Estimated by a model fitted to DFT

* rhombohedral BaTiF6(01-12)/cubic SrTe(100): estimated r2SCAN+rVV10 ideal work of separation (W_sep) 0.49 J/m^2
* cubic ZrRu(110)/tetragonal Mo3B2(100): estimated r2SCAN+rVV10 ideal work of separation (W_sep) 4.63 J/m^2
* Fm-3m ScSe(100) on I4/mmm Tb2O2Te(103): estimated r2SCAN+rVV10 (remark: this method failed a lab check: work of separation) ideal work of separation (W_sep) 0.92 J/m^2
* tetragonal MnIr(110)/cubic NaCl(110): estimated r2SCAN+rVV10 (remark: this method failed a lab check: work of separation) ideal work of separation (W_sep) 0.74 J/m^2
* rhombohedral RbTbSe2(11-20)/tetragonal LaOF(001): estimated r2SCAN+rVV10 ideal work of separation (W_sep) 0.98 J/m^2
* Al3Sc(111) coating on rock salt-structured TaC(110): estimated r2SCAN+rVV10 (remark: this method has passed no lab check, and failed one on pairs that react) separation work 3.65 J/m^2
* hexagonal Ti3Se4(11-20)/tetragonal MoO2(100): estimated r2SCAN+rVV10 ideal work of separation (W_sep) 0.81 J/m^2
* α-SrBr2(100)/rhombohedral NaInSe2(01-12): estimated r2SCAN+rVV10 ideal work of separation (W_sep) 0.64 J/m^2